Estimates for ideal, clean interfaces

[ML-r²SCAN+rVV10] MoSi2 (001) (I4/mmm) covered by FePt (001) (P4/mmm): work of separation = 4.74 J m⁻²
[ML-r²SCAN+rVV10] LiTl (110) (Pm-3m) covered by Ru (10-11) (P63/mmc): work of separation = 2.84 J m⁻²
[ML-r²SCAN+rVV10] WP2 (010) (Cmc21) covered by ZrTe (10-11) (P-6m2): work of separation = 2.71 J m⁻²
[ML-r²SCAN+rVV10] YN (100) (Fm-3m) covered by TiSi (110) (Pnma) (remark: this method failed a lab check: work of separation): work of separation = 1.4 J m⁻²
[ML-r²SCAN+rVV10] Pm-3m RbCaF3(110) on F-43m CdTe(100): work of separation = 0.45 J m⁻²
[ML-r²SCAN+rVV10] BaHfN2 (001) (P4/nmm) covered by Ag3PO4 (110) (P-43n): work of separation = 1.54 J m⁻²
[ML-r²SCAN+rVV10] P4/mmm TiAl(001) on Pnma MoO3(100) (remark: this method failed a lab check: work of separation): work of separation = 4.67 J m⁻²
[ML-r²SCAN+rVV10] Zr3GeO8 (101) (I-42m) covered by FeP2 (001) (Pnnm): work of separation = 1.89 J m⁻²
[ML-r²SCAN+rVV10] K3AuO (110) (Pm-3m) covered by WB (001) (I41/amd) (remark: this method failed a lab check: work of separation): work of separation = 0.64 J m⁻²
[ML-r²SCAN+rVV10] P63/mmc Tl(10-10) on R-3m LiPb(10-11): work of separation = 0.92 J m⁻²
[ML-r²SCAN+rVV10] ScAl3 (100) (Pm-3m) covered by NdSb (100) (Fm-3m): work of separation = 1.32 J m⁻²
[ML-r²SCAN+rVV10] Pd3Sn (110) (Pm-3m) covered by Co2AlSi2 (01-11) (P-3m1): work of separation = 3.21 J m⁻²
[ML-r²SCAN+rVV10] I-42d MgSiAs2(001) on Pm-3m KTaO3(110): work of separation = 1.36 J m⁻²
[ML-r²SCAN+rVV10] YB12 (100) (Fm-3m) covered by HoS (100) (Fm-3m): work of separation = 2.24 J m⁻²
[ML-r²SCAN+rVV10] Cu2ZnSiS4 (010) (Pmn21) covered by MnPS3 (001) (C2/m): work of separation = 0.26 J m⁻²
[ML-r²SCAN+rVV10] Si2CN4 (100) (Aea2) covered by Na2HgO2 (001) (I4/mmm): work of separation = 1.15 J m⁻²
[ML-r²SCAN+rVV10] R-3 La4Ti3O12(10-14) on Fm-3m AgCl(100): work of separation = 0.8 J m⁻²
[ML-r²SCAN+rVV10] BeO (10−10) (wurtzite structure) with a TiN (001) overlayer (remark: this method failed a lab check: a work of adhesion's change between two substrates): work of separation = 0.74 J m⁻²
[ML-r²SCAN+rVV10] Mo (110) (Im-3m) covered by MgB2 (10-10) (P6/mmm): work of separation = 5.02 J m⁻²
[ML-r²SCAN+rVV10] Bi2TeO5 (100) (Aem2) covered by Al (100) (Fm-3m) (remark: this method failed a lab check: work of separation): work of separation = 0.83 J m⁻²
[ML-r²SCAN+rVV10] Ru(0001) on Al-ended AlB2(0001) (aluminium diboride structure) (remark: this method has passed no lab check, and failed one on pairs that react): work of separation = 4.62 J m⁻²
[ML-r²SCAN+rVV10] Bi2Te3 (0001) (R-3m) covered by LaMg (100) (Pm-3m) (remark: this method failed a lab check: work of separation): work of separation = 2.18 J m⁻²
[ML-r²SCAN+rVV10] BaO (100) (Fm-3m) covered by Rb2Se3 (010) (Cmc21): work of separation = 0.36 J m⁻²
[ML-r²SCAN+rVV10] Fm-3m ZrN(100) on Pm-3m Sc3InN(110): work of separation = 1.7 J m⁻²